Note: every value here is a machine-learned estimate of the named method's result; none was calculated or measured. Some random noise has been added.

With ML-r2SCAN+rVV10, the work of separation (relaxed separated slabs minus the joined interface, per unit area, with the impurity on its preferred side) for the interface between Sn(100) and β-YF3-type YF3(010) containing Mg impurities at 1.3e15 cm⁻² (remark: this method failed a lab check: a work of adhesion's change between two substrates) is about 0.7 J/m².
ML-r2SCAN | Fe at an interstitial site at an interface site in the TiRu/Si(001) stack (remark: an idealized interface) | dopant segregation energy (best interface site relative to the semiconductor interior, negative if the interface is preferred) | -2.2 eV
For a system consisting of the Sn(100)/B-ended aluminium diboride-type ScB2(11-21) junction incorporating S at 1.17 monolayer coverage (remark: not checked against measurements), the ML-r2SCAN relaxed separation work (lower of the values for leaving the impurity on the film or on the substrate) is 0.6 J/m2.
The ML-r2SCAN functional places the relaxed film-substrate work of separation for the Pd(111)/IrO2(110) (rutile structure) interface after the addition of 11.3 atoms of Cl per square nanometre (remark: not checked against measurements) at about 1.2 J/m².
In the case of a defect pair in SnO2 (P42/mnm) with the W interstitial next to an extra Nb atom between lattice sites (remark: all defects neutral), the defect-pair binding energy from ML-HSE06 is about 0.12 eV.
For the energy of segregation (dopant at the optimal interface site minus dopant in the semiconductor) for a single Hf interstitial placed at the Zr3Si2 (U3Si2 type)-on-Ge(111) interface (remark: an idealized interface), the ML-r2SCAN value is -3.12 eV.
In the ML-HSE06 description of the Br-on-As substitution and one Br atom in place of a host As atom in adjacent positions in the GaAs lattice, the binding energy (drop in energy from two distant neutral defects to one neutral pair) is -0.31 eV.
Modelling a pair of adjacent defects in SiGe comprising Nb on the Si sublattice and a single Cr interstitial with ML-HSE06, one finds that the binding energy (separated minus paired, all defects neutral) is about 1.5 eV.
For a single Zr interstitial at the junction of Pd2As (relaxed from COD 9012381) and Si(001) (remark: an idealized interface), the interfacial segregation energy (energy at the preferred interface site, taking the semiconductor interior as zero) expected from ML-r2SCAN is -2.34 eV.
Result for the Au interstitial in the interfacial region of Bi (arsenic type)/Ge(001) (remark: an idealized interface), ML-r2SCAN level, segregation energy (final minus initial energy as the dopant leaves the semiconductor interior for the best interface site): -2.1 eV.
For the interstitial binding energy (relative to the existing neutral cluster and a distant neutral interstitial, positive if bound) for the defect in silicon made by adding an extra Ru atom between lattice sites to the dopant-decorated vacancy Ga4V, the ML-HSE06 value is about 2.1 eV.
[ML-HSE06] The neutral complex binding energy for As on the Si sublattice adjacent to the vanadium interstitial in SiGe is 0.3 eV.
Within the ML-r2SCAN+rVV10 approximation, the film-substrate work of separation (including relaxation, with the impurity remaining on the surface where it is more stable) for V(110) on LiTaO3(10-10) (lithium niobate structure) with 10.7 P atoms per square nanometre trapped beneath the film (remark: this method failed a lab check: a work of adhesion's change between two substrates) takes the value about 0.3 J/m2.
